Machine-learning estimates, not calculations

With ML-estimated HSE06, we obtain for an aluminum-on-silicon substitution complexed with a hafnium-on-silicon substitution (AlSi–HfSi) in zircon-type ZrSiO$_4$ (remark: shallow levels aren't counted) a transition level above valence band (+1/0) of 0.33 eV. With ML-HSE06, we obtain for a gallium-on-aluminum substitution complexed with the hydrogen interstitial (Ga$_{\mathrm{Al}}$–H$_{\mathrm{i}}$) in wurtzite AlN (remark: shallow levels aren't counted) a transition level above valence band (+1/-1) of 3.28 eV. With ML-predicted HSE06, we obtain for a gallium-on-boron substitution complexed with the chromium interstitial (Ga$_{\mathrm{B}}$–Cr$_{\mathrm{i}}$) in hexagonal BN (remark: shallow levels aren't counted) a transition level above valence band (+2/+1) of 1.45 eV. Calculations on a phosphorus-on-germanium substitution complexed with the copper interstitial (P$_{\mathrm{Ge}}$–Cu$_{\mathrm{i}}$) in rutile GeO$_2$ with ML-estimated HSE06 (remark: shallow levels aren't counted) yield a transition level above valence band (+2/0) of 2.86 eV. Calculations on a copper-on-hafnium substitution complexed with a sodium-on-hafnium substitution (CuHf–NaHf) in monoclinic HfO$_2$ with ML-predicted HSE06 (remark: shallow levels aren't counted) yield a transition level above valence band (-5/-6) of 3.95 eV. With ML-predicted HSE06, we obtain for a barium-on-silicon substitution complexed with the sodium interstitial (Ba$_{\mathrm{Si}}$–Na$_{\mathrm{i}}$) in β-Si$_3$N$_4$ (remark: shallow levels aren't counted) a transition level above valence band (0/-1) of 1.81 eV. Calculations on an oxygen vacancy complexed with the carbon interstitial (V$_{\mathrm{O}}$–C$_{\mathrm{i}}$) in beta-Ga$_2$O$_3$ (No. 12) with ML-estimated HSE06 (remark: shallow levels aren't counted) yield a transition level above valence band (+4/+3) of 1.67 eV. Calculations on a sodium-on-calcium substitution complexed with the chromium interstitial (Na$_{\mathrm{Ca}}$–Cr$_{\mathrm{i}}$) in CaF$_2$ (No. 225) with ML-estimated HSE06 (remark: shallow levels aren't counted) yield a transition level above valence band (+2/+1) of 2.63 eV. With ML-HSE06, we obtain for a tin-on-silicon substitution complexed with an oxygen vacancy (SnSi–VO) in α-quartz SiO$_2$ (No. 154) (remark: shallow levels aren't counted) a transition level above valence band (-1/-2) of 7.49 eV. With surrogate HSE06, we obtain for a carbon-on-oxygen substitution complexed with a sulfur-on-oxygen substitution (CO–SO) in wurtzite ZnO (No. 186) (remark: shallow levels aren't counted) a transition level above valence band (+2/+1) of 1 eV. With ML-HSE06, we obtain for a nitrogen-on-silicon substitution complexed with the fluorine interstitial (N$_{\mathrm{Si}}$–F$_{\mathrm{i}}$) in 4H-SiC (No. 186) (remark: shallow levels aren't counted) a transition level above valence band (+2/0) of 0.55 eV. Calculations on a fluorine-on-oxygen substitution complexed with the cobalt interstitial (F$_{\mathrm{O}}$–Co$_{\mathrm{i}}$) in C-type Y$_2$O$_3$ with surrogate HSE06 (remark: shallow levels aren't counted) yield a transition level above valence band (+1/0) of 4.7 eV. Calculations on a germanium-on-gallium substitution complexed with the manganese interstitial (Ge$_{\mathrm{Ga}}$–Mn$_{\mathrm{i}}$) in hexagonal GaN with ML-HSE06 (remark: shallow levels aren't counted) yield a transition level above valence band (+1/0) of 3.12 eV. With ML-HSE06, we obtain for a nitrogen-on-oxygen antisite defect complexed with a titanium-on-silicon substitution (NO–TiSi) in Si$_2$N$_2$O (No. 36) (remark: shallow levels aren't counted) a transition level above valence band (0/-1) of 2.02 eV. With ML-estimated HSE06, we obtain for a silicon-on-molybdenum substitution complexed with a sulfur interstitial (Si$_{\mathrm{Mo}}$–S$_{\mathrm{i}}$) in molybdenite (MoS$_2$) (No. 194) (remark: shallow levels aren't counted) a transition level above valence band (+1/0) of 0.06 eV. With estimated HSE06, we obtain for Zr on La's site next to interstitial Mn in hexagonal La2O3 (P-3m1) (remark: shallow levels aren't counted) a transition level above valence band (+1/0) of 4.11 eV. Calculations on a bromine-on-oxygen substitution complexed with a nickel-on-lanthanum substitution (BrO–NiLa) in rhombohedral perovskite LaAlO$_3$ with ML-HSE06 (remark: shallow levels aren't counted) yield a transition level above valence band (0/-1) of 4.08 eV. With ML-HSE06, we obtain for a scandium-on-copper substitution complexed with the chromium interstitial (Sc$_{\mathrm{Cu}}$–Cr$_{\mathrm{i}}$) in Cu$_2$O (No. 224) (remark: shallow levels aren't counted) a transition level above valence band (+1/0) of 1.62 eV. With ML-predicted HSE06, we obtain for Li on Zr's site next to Na on Zr's site in monoclinic ZrO2 (P21/c) (remark: shallow levels aren't counted) a transition level above valence band (-4/-6) of 2.64 eV. Calculations on Ca on Ga's site next to Li on Ga's site in zinc-blende GaAs (F-43m) with surrogate HSE06 (remark: shallow levels aren't counted) yield a transition level above valence band (-2/-3) of 0.8 eV. With ML-HSE06, we obtain for In on Al's site next to Ti on Al's site in alpha-Al2O3 (R-3c) (remark: shallow levels aren't counted) a transition level above valence band (+1/0) of 4.07 eV. With ML-predicted HSE06, we obtain for As on O's site next to P on Hf's site in HfSiO4 (I41/amd) (remark: shallow levels aren't counted) a transition level above valence band (+1/0) of 2.48 eV. Calculations on a platinum substitutional complexed with a titanium substitutional (PtSi–TiSi) in diamond cubic Si with ML-estimated HSE06 (remark: shallow levels aren't counted) yield a transition level above valence band (+1/0) of 0.31 eV. Calculations on a lanthanum-on-hafnium substitution complexed with a sodium-on-hafnium substitution (LaHf–NaHf) in ordered Hf$_{0.5}$Zr$_{0.5}$O$_2$ (No. 7) (atomically ordered alloy) with estimated HSE06 (remark: shallow levels aren't counted) yield a transition level above valence band (-1/-2) of 1.28 eV.